Estimated by a model fitted to DFT

ML-predicted HSE06 gives hafnium-site calcium neighboring hafnium-site tungsten (Ca(Hf)–W(Hf)) in ordered Hf0.5Zr0.5O2 (No. 7) (an ordered alloy) a complex binding energy for EF at midgap (positive means attraction) of 0.86 eV.
ML-estimated HSE06 gives tin at a substitutional site neighboring the chromium interstitial (Sn(C)–Cr(i)) in diamond (carbon) a complex binding energy for neutral pair from neutral constituents (positive means attraction) of 1.32 eV.
estimated HSE06 predicts that aluminum-site manganese neighboring aluminum-site yttrium (Mn(Al)–Y(Al)) in aluminum nitride (remark: shallow levels aren't counted) has a (+1/+2) charge transition level above the VBM of 0.66 eV.
surrogate HSE06 gives yttrium-site beryllium neighboring a missing yttrium atom (Be(Y)–V(Y)) in C-type yttria a complex binding energy for (Be(Y)–V(Y)) (q = -3) from Be(Y) (q = -1) + V(Y) (q = -2) (positive means attraction) of 0.47 eV.